- tetragonal YPt7La2 in I4/mmm, tetragonal: ML-r2SCAN shear modulus G 46 GPa
- hexagonal titanium monosilicide in P63/m, hexagonal, (11-20) surface plane: ML-LDA work function 4.4 eV
- amorphous Ge40Si21Te17Se22: ML-r²SCAN+D3 (remark: a learned potential made the glass) predicted band gap Eg excluding band-tail states 1.3 eV
- amorphous Ge3Sb52Te19Se26: ML-r²SCAN+rVV10 (remark: a learned potential made the glass) mass density (ρ) 5.7 g/cc
- interface between AgMg (110) and Ta2O5 (110): ML-r²SCAN+rVV10 (remark: this method failed a lab check) work of separation W_sep 1.2 J m⁻²
- triclinic PuTlFe2C2Br10F4 in P-1, triclinic: ML-r²SCAN+U and HSE06 electronic contribution to the dielectric constant 3.3
- Li3CoPd4Cd4In4 in P4/mmm: ML-HSE06 predicted band gap 0.0 eV
- monoclinic MnPdVSe4 in Cm, monoclinic: ML-r2SCAN predicted band gap 0.0 eV
- monoclinic Ba8RhPt2Zn in P2/m, monoclinic: ML-r2SCAN intraband plasma frequency 1.8 eV
- monoclinic BiGa3O6 in C2/m, monoclinic: ML-PBEsol static relative permittivity 26
- double perovskite Ca2InTaO6: ML-r2SCAN shear modulus G 85 GPa
- cubic tin in Fd-3m, cubic, dilute Si impurity: ML-r2SCAN solution energy E_sol (elemental solute reference) 0.7 eV
- monoclinic MoNiB2 in P21/m, monoclinic: ML-r2SCAN intraband plasma frequency 3.8 eV
- orthorhombic Sr3TiZn2O7 in Pmmm, orthorhombic: ML-r2SCAN (remark: without LO-TO splitting) maximum zone-center phonon frequency (no LO-TO splitting) 733 cm⁻¹
- hexagonal Mn3Cu in P63/mmc, hexagonal, (0001) surface plane: ML-r2SCAN H2O adsorption energy (r2SCAN) -0.6 eV
- WSSe monolayer (Se side down) supported on PtTe2: ML-r²SCAN+rVV10 ideal work of separation (unrelaxed) 0.3 J m⁻²
- orthorhombic ScTa2Pt9 in Ama2, orthorhombic: ML-r2SCAN predicted band gap 0.0 eV
- monoclinic ordered Mg0.8Cd0.2O in P2/c, monoclinic: ML-HSE06 with spin-orbit coupling where it matters, averaged at 300 K, over all directions direction-averaged hole mass from HSE06 1.3 mₑ
- monoclinic Ag3Mo4 in C2/m, monoclinic, migration of the Mo vacancy, path: the easiest: ML-r²SCAN on a learned potential's paths diffusion barrier 1.6 eV
- amorphous Sn63In19Si12Ga6 oxide: ML-r²SCAN+rVV10 (remark: a learned potential made the glass) Young's modulus 115 GPa
- monoclinic Ag24RuP7Te32 in Cm, monoclinic: ML-r²SCAN+rVV10 me* 1.0 mₑ
- InAs1−xPx (x = 0.8125)/In0.5Al0.5As0.75Sb0.25 heterojunction on a (110) InAs substrate: ML-HSE06 + spin-orbit coupling (remark: this method failed a lab check) ΔEv (first layer relative to the second layer) -0.3 eV
- monoclinic Sn5VC3 in C2/m, monoclinic, (11-1) surface plane: ML-BEEF-vdW, on RPBE's structures E_ads(H) from BEEF-vdW 0.0 eV
- orthorhombic In5As3S3 in Pmm2, orthorhombic, calculated at 300 K: ML-r2SCAN lattice contribution to thermal conductivity in the isotopically pure limit 4 W/(m·K)
- film of P-6m2 ZrTe (11-20) on Pna21 ZnSiN2 (010), coincidence cell 2: ML-r²SCAN+rVV10 with HSE06 band edges (remark: this method failed a lab check) n-type Schottky barrier 1.9 eV
- LaScO3/SrZrxHf1−xO3 (x = 0.5) heterojunction on a (001) SrTiO3 substrate: an ML model of a dielectric-dependent hybrid + spin-orbit coupling (remark: this method failed a lab check) ΔEv (first layer relative to the second layer) 0.6 eV
- film of Fd-3m TiW (110) [bcc (110)] on P63/mmc GaS (0001): ML-r²SCAN+rVV10 with HSE06 band edges (remark: this method failed a lab check) n-type Schottky barrier 1.2 eV
- PdSe2 monolayer supported on W (110): ML-r²SCAN+rVV10 ideal work of separation (unrelaxed) 4.9 J m⁻²
- amorphous Co66W19La15: ML-r2SCAN (remark: a learned potential made the glass) energy of formation ΔEf 0.2 eV/atom
- rhombohedral Sb2Te2S in R-3m, rhombohedral, Cl at the S position (Cl_{S}): ML-HSE06 (remark: further charges may be stable) (0/−) CTL above the VBM 0.6 eV
- a-SiO2/a-HfO2 interface with GaO_x interlayer: ML-r2SCAN (remark: a learned potential made the glass; this method failed a lab check; the HfO2 is largely crystalline) Vth change 0.13 V
- orthorhombic Ba3ThF10 in Cmcm, orthorhombic, Ta at the Th position (Ta_{Th}): ML-r²SCAN with HSE06 band edges (remark: further charges may be stable) (+/0) CTL above the VBM 5.8 eV